Surrogate-model predictions

crystal  functional  remark  interfacial work of separation [J m⁻²]
β-Ta₂N(10-10) grown on cubic Fe₄N(110)  estimated r2SCAN+rVV10  -  4.2
cubic TiIr₃(100) grown on tetragonal Zr₂Ni(211)  estimated r2SCAN+rVV10  -  5.56
rock-salt TbAs(100) grown on hexagonal MoS₂(0001)  estimated r2SCAN+rVV10  this method failed a lab check: work of separation  0.5
cubic Laves phase YNi₂(110) grown on cubic FeCo(110)  estimated r2SCAN+rVV10  -  3.88
orthorhombic Sr₃P₄(110) grown on cubic Ge(100)  estimated r2SCAN+rVV10  -  1.26
Ni(001)–W₂B(101) interface  estimated r2SCAN+rVV10  this method has passed no lab check, and failed one on pairs that react  5.01
R-3m PdCoO2(01-12) on Fm-3m LaMg3(110)  estimated r2SCAN+rVV10  -  3.03
orthorhombic LaFeO₃(100) grown on orthorhombic CaZrO₃(100)  estimated r2SCAN+rVV10  -  2.98
L10 MnPt(101) grown on orthorhombic NbB(010)  estimated r2SCAN+rVV10  -  4.01
AgMg(110) on MgF2(101) (rutile structure)  estimated r2SCAN+rVV10  this method failed a lab check: a work of adhesion's change between two substrates  0.78
hexagonal Re(0001) grown on monoclinic CuAl(10-1)  estimated r2SCAN+rVV10  -  3.78
trigonal V₆C₅(0001) grown on C15 YRh₂(111)  estimated r2SCAN+rVV10  -  4.25